# Neural-network predictions for known or invented materials

Q: What does ML-r2SCAN give for MgLa4P5 [I4/m]?
A: The modulus of rigidity (G) is 31 GPa.

Task: estimate the ML-r2SCAN result for K(H2SO4)(HSO4) [P21/c].
Answer: modulus of rigidity (G) 9 GPa